Machine-learning estimates, not calculations

ML-r²SCAN+rVV10 predicts that the Fm-3m YH2(111)/R-3c Zr3O(0001) interface has a work of separation (WoS) of 2.1 J/m^2.